Rough figures, taken from calculations and perturbed at random

When the 0 state of vacancy-mediated Se_Te (V_Te partner) in zinc-blende ZnTe is calculated with approximate r2SCAN, the activation energy for migration (in all three dimensions) is 1.77 eV. We ran approximate HSE06 on the N_O–V_O complex [-1] in β-Ga2O3 and found that its migration enthalpy (along [0 1 0]) is 3.95 eV. We ran approximate r2SCAN on diffusing Ga interstitials with charge +1 in zircon, ZrSiO4 and found that its diffusion barrier (along [0 0 1]) is 0.36 eV. When a Mg atom occupying an Al site in rhombohedral LaAlO3 is calculated with approximate HSE06, the transition level above valence band (+1/0) is -0.18 eV. We ran approximate HSE06 on the Al_Si-C_Si pair in 3C-SiC and found that its binding energy at E_F = the conduction band's bottom is 0.26 eV. We ran approximate HSE06 on a single Ge atom replacing Zr paired with C at a site normally held by O at nearest-neighbour distance in monoclinic ZrO2 (space group P21/c) and found that its fixed-charge binding energy for C_O(+2) + Ge_Zr(0) → C_O–Ge_Zr(+2) is 3.2 eV. When a complex of substitutional Ge on the Si site and the As_Si substitutional defect at nearest-neighbour separation in diamond cubic Si (space group Fd-3m) is calculated with approximate HSE06, the E_B (neutral) is 0.37 eV. We ran approximate r2SCAN on the +3 state of Cr interstitial in wurtzite ZnO (unpaired electrons: 3) and found that its hopping barrier for long-range diffusion (within the (0 0 1) plane) is 1.15 eV.